the Sn (101)/1L WSi2N4 contact was studied in ML-r2SCAN+rVV10 with HSE06 band edges (remark: this method failed a lab check), where its electron barrier equals 1.09 eV.